Calculated results with some random noise added

approximate HSE06 gives a complex of one N atom in place of a host O atom and Al substituting for Ga at nearest-neighbour separation in InGaZnO4 (P2/m) (an ordered alloy) (remark: Al_Ga–N_O(+4) has rearranged away from the named sites; Al_Ga–N_O(+4) may not be converged; N_O(+4) may not be converged) an energy gain upon Al_Ga(0) + N_O(+4) → Al_Ga–N_O(+4) of 0.18 eV.

approximate r2SCAN predicts that interstitial La diffusion in HfO2 (P21/c) (monoclinic, charge +3) (remark: In r2SCAN a form with the displaced host atom further from the guest, or the host further rearranged, lies up to 0.1 eV below the lowest compact form) has a rate-limiting migration barrier (along [1 1 0]) of 1.85 eV.

approximate HSE06 predicts that a V_B vacancy beside an O atom occupying a N site in h-BN (P63/mmc) has a -1/-2 level, VBM-referenced of 3.59 eV.

approximate HSE06 predicts that the B_Mg-Ti_Mg pair in MgO (Fm-3m) (remark: B_Mg–Ti_Mg(-2) has rearranged away from the named sites; the host may rearrange around B_Mg–Ti_Mg(-2); some electrons of B_Mg–Ti_Mg(-2) may be the host's own; B_Mg–Ti_Mg can rearrange into a lower defect) has a -1/-2 level relative to the VBM of 5.71 eV.

approximate HSE06 gives Si on Zn's site next to Sn on Zn's site in wurtzite ZnO (P63mc) (remark: Si_Zn–Sn_Zn(+4) may not be converged) a binding energy (positive if they attract) (Fermi level at mid-gap) of -1.67 eV.

approximate HSE06 gives the Al_Zr-Ti_Hf pair in HfZrO4 (Pc) (an ordered alloy) a binding energy (attraction positive) for Al_Zr(0) + Ti_Hf(0) → Al_Zr–Ti_Hf(0) of 0.29 eV.

approximate r2SCAN predicts that vacancy-mediated magnesium diffusion in Co (P63/mmc) (hcp, on Co's site, paired with a vacancy of Co) has an energy barrier for diffusion (excluding formation) (in all three dimensions) of 0.53 eV.

approximate r2SCAN gives interstitial Ag diffusion in SiO2 (P3221) (α-quartz, charge 0, unpaired electrons: 1) (remark: The lowest form's or the saddle's largest moves, in the smaller cell and then in HSE06, add up to over 0.8 Å, so HSE06's value is less sure) a diffusion barrier (along [0 0 1]) of 0.41 eV.

approximate r2SCAN predicts that Ga migration by the interstitial mechanism in Si2N2O (Cmc21) (orthorhombic, charge +1) has a kinetic barrier to long-range diffusion (along [0 0 1]) of 0.54 eV.

approximate r2SCAN gives the C interstitial with charge +4 in ZrO2 (monoclinic) an energy barrier for diffusion (excluding formation) (along [0 0 1]) of 0.39 eV.

approximate HSE06 gives Re on Mo's site in 2H-MoS2 (P63/mmc) (remark: the donor level of Re_Mo is probably too deep) a transition level above valence band (+1/0) of 0.38 eV.

approximate HSE06 gives boron on the silicon site paired with boron replacing a silicon atom in 4H-SiC (P63mc) an equilibrium binding energy at the valence band's top of 1.15 eV.

approximate HSE06 predicts that substitutional Sn on the In sublattice paired with a P vacancy in zinc-blende InP has a transition level above valence band (+2/0) of 0.99 eV.

approximate HSE06 predicts that interstitially diffusing Hf, q = +4 in Y3Al5O12 (Ia-3d) (garnet) (remark: r2SCAN's barrier changed by -0.31 eV from the smaller supercell to the larger, so it may not be converged in the cell's size; In r2SCAN a form with the displaced host atom further from the guest, or the host further rearranged, lies up to 0.2 eV below the lowest compact form) has a long-range migration barrier (in all three dimensions) of 1.86 eV.

approximate HSE06 predicts that In_i [+1] in θ-Al2O3 has a migration barrier (along [0 1 0]) of 1.26 eV.

approximate HSE06 predicts that an extra C atom between lattice sites next to As on the C sublattice in diamond has a fixed-charge binding energy for As_C(+1) + C_i(0) → As_C–C_i(+1) of 1.79 eV.

approximate HSE06 predicts that the nearest-neighbour pair of the V_Hf defect and a single F atom replacing O in HfSiO4 (I41/amd) (remark: the host may rearrange around F_O–v_Hf(+2); a lower state of F_O–v_Hf(+2) may be missing; the host may rearrange around v_Hf(+1)) has a binding energy for F_O(+1) + v_Hf(+1) → F_O–v_Hf(+2) of 1.31 eV.

approximate HSE06 gives a nearest-neighbor pair of an O vacancy and substitutional Mg on the Ti sublattice in tetragonal SrTiO3 (remark: sensitive to the host's soft mode; the perfect host can distort, which the reference lacks; the host may rearrange around Mg_Ti–v_O(+2)) a +2/0 charge-state transition energy above the VBM of 0.75 eV.

approximate HSE06 predicts that an empty Cd lattice site with Cl substituting for Te as its nearest neighbour in sphalerite-type CdTe has a ε(+1/-1) referenced to the valence band edge of -0.24 eV.

approximate HSE06 predicts that a gold atom occupying a silicon site paired with a Te_Si substitution in Si-I has a transition level for 0/-1 relative to the VBM of 0.9 eV.

approximate HSE06 gives Si on Y's site next to interstitial H in bixbyite Y2O3 a depth of the +2/0 level below the CBM of 1.52 eV.

approximate HSE06 gives O at a site normally held by As next to the As monovacancy in zinc-blende GaAs (remark: the host may rearrange around O_As–v_As(0); O_As–v_As can rearrange into a lower defect; v_As can rearrange into a lower defect) a binding energy (positive if they attract) (between neutral defects) of 1.87 eV.

approximate HSE06 predicts that the Ge-on-Al substitution next to Mg occupying one Al site in wurtzite AlN has a binding energy (positive if they attract) (Ge_Al(+1) + Mg_Al(0) → Ge_Al–Mg_Al(+1)) of -0.13 eV.

approximate HSE06 predicts that a complex of an oxygen vacancy and a vacant scandium site in bixbyite Sc2O3 (remark: the host may rearrange around v_O–v_Sc(+2)) has a fixed-charge binding energy (q = +2) of 1.49 eV.